compound  space group  functional  remark  result
Ta₅Ge₃(211)/ZnPtF₆(123̄2)  -  ML-r2SCAN+rVV10 with HSE06 band edges  this method failed a lab check  Schottky barrier to the conduction band 1.02 eV
amorphous Si69Fe20Pb11 oxide  -  ML-r2SCAN+rVV10  a learned potential made the glass  volumetric mass density 3.27 g/cm³
Ga₇Te₁₀(011̄2) deposited on Mo(110)  -  ML-r2SCAN+rVV10  this method failed a lab check  ideal work of separation (W_sep) 2.22 J/m²
Ti₄MgGeN₂  P6̄m2  ML-DFT (r2SCAN)  -  formation enthalpy -1.20 eV per atom